According to ML-DFT-r2SCAN, In4GaTe8Au in P3m1 has an elastic constant (C33) of 59 GPa.
At the ML-DFT-r2SCAN level, Rb2LiAlF6 in R-3m shows an elastic constant (C33) of 98 GPa.
At the ML-DFT-r2SCAN level, MgTa4Nb5 in P4/mmm shows an elastic constant (C33) of 195 GPa.
At the ML-r²SCAN+rVV10 level, C20H34P4Se18U2 in Pmc21 shows an elastic constant (C33) of 24 GPa.
According to ML-DFT-r2SCAN, YV2Al4 in I4/mmm has an elastic constant (C33) of 221 GPa.
According to ML-DFT-r2SCAN, MgGa2C2 in R-3 has an elastic constant (C33) of 259 GPa.
According to ML-DFT-r2SCAN, Bi2SeS2 in P321 has an elastic constant (C33) of 52 GPa.
According to ML-DFT-r2SCAN, Nb2MoPd6 in P6/mmm has an elastic constant (C33) of 374 GPa.
According to ML-r²SCAN+rVV10, Hf2H8Br3CuNO in P-1 has an elastic constant (C33) of 43 GPa.
According to ML-r²SCAN+rVV10, HgCdTe2 in Pna21 has an elastic constant (C33) of 69 GPa.
According to ML-DFT-r2SCAN, ZrSn3Pd4 in Pmmm has an elastic constant (C33) of 159 GPa.
According to ML-DFT-r2SCAN, Ra7GaFe3B3O18 in R-3 has an elastic constant (C33) of 174 GPa.